Task: estimate the ML-r2SCAN+rVV10 result for the B2 SmRh (111)/hexagonal ruthenium (10-10) interface, coincidence cell 4 (remark: this method failed a lab check).
Answer: interface separation energy 4.03 J/m²

Q: What does ML-r2SCAN+rVV10 give for the cubic cobalt disilicide (110)/hexagonal molybdenum diselenide (0001) interface (remark: this method failed a lab check)?
A: The interface separation energy is 0.51 J/m².

Q: What does ML-r2SCAN+rVV10 give for the ζ-Fe2N-type ditungsten carbide (101)/cubic calcium oxide (100) interface (remark: this method failed a lab check)?
A: The interface separation energy is 1.63 J/m².

Task: estimate the ML-r2SCAN+rVV10 result for the cubic SrPd2 (100)/cubic calcium oxide (100) interface, coincidence cell 2 (remark: this method failed a lab check).
Answer: interface separation energy 0.91 J/m²

Q: What does ML-r2SCAN+rVV10 give for C2221 Y3TaO7(100) on P21/c Ba2TiO4(10-1) (remark: this method failed a lab check)?
A: The interface separation energy is 1.62 J/m².

Task: estimate the ML-r2SCAN+rVV10 result for the hexagonal potassium phosphide (10-10)/tetragonal Ta4N5 (001) interface (remark: this method failed a lab check).
Answer: interface separation energy 0.72 J/m²

Q: What does ML-r2SCAN+rVV10 give for the orthorhombic rhodium(III) oxide (001)/cubic gallium phosphide (110) interface (remark: this method failed a lab check)?
A: The interface separation energy is 1.98 J/m².

Q: What does ML-r2SCAN+rVV10 give for the fcc copper (110)/cubic AuZn (110) interface (remark: this method failed a lab check)?
A: The interface separation energy is 2.84 J/m².

Task: estimate the ML-r2SCAN+rVV10 result for the cubic cobalt monosilicide (111)/tetragonal bismuth oxyfluoride (001) interface (remark: this method failed a lab check).
Answer: interface separation energy 0.94 J/m²

Q: What does ML-r2SCAN+rVV10 give for the tetragonal rubidium azide (112)/rhombohedral NaScO2 (10-14) interface (remark: this method failed a lab check)?
A: The interface separation energy is 0.48 J/m².

Task: estimate the ML-r2SCAN+rVV10 result for Im-3m Ta(111) on Fddd RuGa2(001) (remark: this method failed a lab check).
Answer: interface separation energy 4.16 J/m²

Q: What does ML-r2SCAN+rVV10 give for the rhombohedral bismuth selenide (0001)/γ-KNO3 (11-20) interface (remark: this method failed a lab check)?
A: The interface separation energy is 0.18 J/m².

Q: What does ML-r2SCAN+rVV10 give for Pbca HfO2(001) on P42/mnm Bi2MgO6(100) (remark: this method failed a lab check)?
A: The interface separation energy is 2.21 J/m².

Task: estimate the ML-r2SCAN+rVV10 result for Pm-3m Ni3Si(111) on R-3c Al2O3(0001) (remark: this method failed a lab check).
Answer: interface separation energy 1.38 J/m²

Task: estimate the ML-r2SCAN+rVV10 result for the tetragonal tantalum arsenide (001)/orthorhombic dicalcium germanide (100) interface (remark: this method failed a lab check).
Answer: interface separation energy 2.03 J/m²

Q: What does ML-r2SCAN+rVV10 give for the body-centered cubic vanadium (100)/cubic cesium bromide (110) interface (remark: this method failed a lab check)?
A: The interface separation energy is 0.47 J/m².

Task: estimate the ML-r2SCAN+rVV10 result for the cubic strontium titanate (110)/tetragonal germanium dioxide (100) interface (remark: this method failed a lab check).
Answer: interface separation energy 1.32 J/m²

Q: What does ML-r2SCAN+rVV10 give for the B1 lanthanum bismuthide (100)/orthorhombic magnesium silicon nitride (010) interface (remark: this method failed a lab check)?
A: The interface separation energy is 0.94 J/m².

Task: estimate the ML-r2SCAN+rVV10 result for the orthorhombic molybdenum trioxide (100)/tetragonal silver aluminum selenide (110) interface (remark: this method failed a lab check).
Answer: interface separation energy 0.39 J/m²

Task: estimate the ML-r2SCAN+rVV10 result for the orthorhombic zirconium monosilicide (010)/fcc copper (100) interface (remark: this method failed a lab check).
Answer: interface separation energy 3.06 J/m²

Q: What does ML-r2SCAN+rVV10 give for the cubic AuZn (111)/tetragonal copper indium sulfide (101) interface (remark: this method failed a lab check)?
A: The interface separation energy is 1.28 J/m².

Q: What does ML-r2SCAN+rVV10 give for the orthorhombic Ru5Si3 (010)/orthorhombic tin tungstate (010) interface, coincidence cell 2 (remark: this method failed a lab check)?
A: The interface separation energy is 1.28 J/m².

Q: What does ML-r2SCAN+rVV10 give for Fm-3m BaS(100) on P42/mnm Bi2MgO6(101) (remark: this method failed a lab check)?
A: The interface separation energy is 1.34 J/m².

Task: estimate the ML-r2SCAN+rVV10 result for I4/mmm TiH2(112) on Pmn21 Cu2MgSiSe4(010) (remark: this method failed a lab check).
Answer: interface separation energy 1.09 J/m²

Task: estimate the ML-r2SCAN+rVV10 result for P42/mnm TiO2(100) on Pnnm InS(010), fit 2 (remark: this method failed a lab check).
Answer: interface separation energy 0.76 J/m²

Q: What does ML-r2SCAN+rVV10 give for the orthorhombic silicon disulfide (100)/rhombohedral calcium carbonate (21-34) interface (remark: this method failed a lab check)?
A: The interface separation energy is 0.22 J/m².

Q: What does ML-r2SCAN+rVV10 give for the bcc chromium (100)/NaCl-type terbium arsenide (100) interface (remark: this method failed a lab check)?
A: The interface separation energy is 1.77 J/m².

Q: What does ML-r2SCAN+rVV10 give for Pm-3m TbHg(110) on P63/mmc Ta4AlC3(0001) (remark: this method failed a lab check)?
A: The interface separation energy is 3.18 J/m².

Q: What does ML-r2SCAN+rVV10 give for the cubic sodium chloride (100)/cubic dititanium carbide (111) interface (remark: this method failed a lab check)?
A: The interface separation energy is 1.06 J/m².

Q: What does ML-r2SCAN+rVV10 give for the cubic LaMg2 (110)/fcc copper (110) interface, coincidence cell 2 (remark: this method failed a lab check)?
A: The interface separation energy is 2.66 J/m².

Task: estimate the ML-r2SCAN+rVV10 result for the hexagonal LaCu2 (0001)/tetragonal zinc germanium arsenide (101) interface, coincidence cell 2 (remark: this method failed a lab check).
Answer: interface separation energy 2.07 J/m²

Task: estimate the ML-r2SCAN+rVV10 result for the hexagonal niobium diselenide (0001)/rhombohedral germanium telluride (11-20) interface (remark: this method failed a lab check).
Answer: interface separation energy 0.34 J/m²